| Formula | Symmetry | Case | Functional | Formation energy [eV] |
|---|---|---|---|---|
| YTiGe | I4/mmm | neutral Ge vacancy defect (Vac$_{\mathrm{Ge}}$), Ge-rich | ML-r2SCAN | 3.70 |
| Ta$_3$NbV$_4$O$_{20}$ | Pm | neutral O vacancy defect (Va$_{\mathrm{O}}$), O-rich | ML-r2SCAN+rVV10 | 3.68 |
| Ti9Zn2CuOs6 | Im-3m | neutral Os vacancy, Os-rich | ML-r2SCAN | 2.08 |
| KZr6Se8 | P-3 | neutral Zr vacancy, Zr-rich | ML-r2SCANh | 1.07 |
| AgMn$_2$InTe$_4$ | I-42m | neutral Te vacancy defect (Vac$_{\mathrm{Te}}$), Te-rich | ML-r2SCAN+rVV10 | 2.68 |
| ScIrPtSn | F-43m | neutral Sn vacancy defect (Vac$_{\mathrm{Sn}}$), Sn-rich | ML-r2SCAN | 1.03 |
| AlHfTaN4 | P4122 | neutral N vacancy, N-rich | ML-r2SCAN | 2.94 |
| Ba$_8$AgBi$_5$ | I-4 | neutral Bi vacancy defect (Vac$_{\mathrm{Bi}}$), Bi-rich | ML-r2SCAN | 2.95 |
| MgZr3N4 | Pm-3m | neutral N vacancy, N-rich | ML-r2SCAN | 3.89 |
| Fe$_3$CuNi$_{14}$ | P-1 | neutral Fe vacancy defect (Vac$_{\mathrm{Fe}}$), Fe-rich | ML-r2SCAN | 2.00 |
| Mg$_2$Cu$_3$Be | P6$_3$/mmc | neutral Mg vacancy defect (Vac$_{\mathrm{Mg}}$), Mg-rich | ML-r2SCAN | 1.85 |
| Ba3Al3N5 | C2/c | neutral N vacancy, N-rich | ML-r2SCAN | 3.72 |
| CaTa$_9$PdO$_{23}$ | P6$_3$/mmc | neutral O vacancy defect (Vac$_{\mathrm{O}}$), O-rich | ML-PBEsol | 4.15 |
| ZrAuZn | Immm | neutral Zn vacancy, Zn-rich | ML-r2SCAN | 1.52 |
| ordered NiGe$_{0.5}$Si$_{0.5}$ | P2$_1$/m | neutral Ge vacancy defect (Vac$_{\mathrm{Ge}}$), Ge-rich | ML-r2SCAN | 1.47 |
| RaSrZnSi$_3$ | Fmmm | neutral Zn vacancy defect (Vac$_{\mathrm{Zn}}$), Zn-rich | ML-r2SCAN | 1.16 |